This document contains no calculations or measurements, only machine-learned estimates of what each named method would give. Some random noise has been added.

Modelling the Cd_Ge–W_Si complex in zinc-blende Si0.5Ge0.5 (ordered alloy) with ML-HSE06 hybrid DFT, one finds that the binding energy (positive if they attract) (between neutral defects) is -0.17 eV.
For Se on the Si sublattice at the Ni3Ge/Si (110) interface (remark: an idealized interface), we find the ML-r2SCAN meta-GGA interfacial dopant segregation energy to be -1.60 eV.
Checked the ML-HSE06 hybrid DFT complex binding energy (neutral pair from neutral constituents, positive means attraction) for the Ti_i–Ta_Ge complex in Ge (germanium) and got 1.52 eV.
Question: For Pd on Si's site next to Sc on Si's site in 4H-SiC (P63mc), what is the E$_b$ (positive if bound) for neutral pair from neutral constituents in ML-HSE06 hybrid DFT? Answer: 0.4 eV.
Based on ML-HSE06 hybrid DFT, the neutral-interstitial binding energy for interstitial Cl attached to a vacancy whose nearest neighbours include four Te in diamond cubic elemental silicon is estimated at 0.4 eV.
